Surrogate-model predictions

Within ML-predicted DFT-HSE06, the complex formed by a substitutional B impurity at the Si site and a substitutional As impurity at the C site in 4H-carborundum is found to have an Eb ((As_C–B_Si) (q = 0) formed from As_C (q = +1) + B_Si (q = -1), positive if bound) of 1.58 eV.
Within surrogate DFT-HSE06, the complex formed by O in an interstitial position and a substitutional As impurity at the N site in wurtzite gallium mononitride is found to have an Eb (EF at the VBM, positive if bound) of 1.16 eV.
The complex formed by a missing Zn atom and a substitutional I impurity at the O site in wurtzite zinc monoxide was studied in ML-DFT-HSE06, where its Eb (neutral pair from neutral constituents, positive if bound) equals 4.9 eV.
Within surrogate DFT-HSE06, Mn on Al's site next to S on N's site in wurtzite AlN (space group P63mc) is found to have an Eb (neutral pair from neutral constituents, positive if bound) of 4.03 eV.